{"formula": "amorphous SiO2/HfO2 gate stack with 50% Nb–50% Y oxide dipole layer", "xc": "ML-r2SCAN", "remark": "a learned potential made the glass; this method failed a lab check; the HfO2 is largely crystalline", "Vt shift [V]": -0.20}
{"formula": "intermetallic PmPd4Mn", "sg": "F-43m", "xc": "ML-r2SCAN, quasi-harmonic to first order", "mean linear thermal expansion coefficient at room temperature from r2SCAN [10⁻⁶/K]": 13}
{"formula": "Br24Cs4Ga3PbZnZr3", "sg": "P-1", "xc": "ML-r2SCAN+rVV10", "shear modulus [GPa]": 6}
{"formula": "amorphous SiO2/HfO2 gate stack with 75% Mo–25% Sc oxide dipole layer", "xc": "ML-r2SCAN", "remark": "a learned potential made the glass; this method failed a lab check; the HfO2 is largely crystalline", "Vt shift [V]": -0.20}
{"formula": "BaHI3O9", "sg": "P21/c", "xc": "ML-r2SCAN", "remark": "without LO-TO splitting", "highest-frequency Γ mode without LO–TO splitting [cm^-1]": 2609}
{"formula": "crystalline W3Pt on amorphous ZrO2", "xc": "ML-r2SCAN", "remark": "a learned potential made the glass", "unrelaxed work of separation [J m-2]": 3.2}
{"formula": "CH3ClN4O4", "sg": "P21/c", "xc": "ML-HSE06", "predicted bandgap [eV]": 5.7}
{"formula": "Th2Ir2O7 (thorium iridium oxide)", "sg": "Fd-3m", "xc": "ML-r2SCAN+U", "electron band mass [m_0]": 1.4}
{"formula": "CdSnAs2(110) covered by CaTe(100)", "xc": "ML-r2SCAN+rVV10 with HSE06 band edges", "valence band discontinuity ΔEv (positive if higher in CaTe) [eV]": -0.3}
{"formula": "CaMgAmNbO6", "sg": "Pc", "case": "(100) surface, from the bulk band edges", "xc": "ML-HSE06", "ionization potential [eV]": 5.3}
{"formula": "YGa2(0001) deposited on HgCdO2(010)", "xc": "ML-r2SCAN+rVV10 with HSE06 band edges", "remark": "this method failed a lab check", "electron Schottky barrier [eV]": -0.2}
{"formula": "amorphous Be0.6Tb0.4O1.2 on 4H-SiC", "xc": "ML-r2SCAN with hybrid band edges", "remark": "a learned potential made the glass; this method failed a lab check; 4f levels left out", "ΔEc (Be0.6Tb0.4O1.2 relative to 4H-SiC) [eV]": 0.9}